# A fitted model's guesses for known or invented materials

formula  space group  method  remark  maximum zone-center phonon frequency (no LO-TO splitting) [cm^-1]
lanthanum orthoniobate  C2/c, monoclinic  ML-r²SCAN  without LO-TO splitting  806